ML-r2SCAN+rVV10 predicts that La₂Sb₂Se₃S₃ (space group R3̄m) has an estimated band gap of 0.99 eV.
ML-r2SCAN predicts that Nb₃GaN (space group Cm) has a formation energy of -0.73 eV/atom.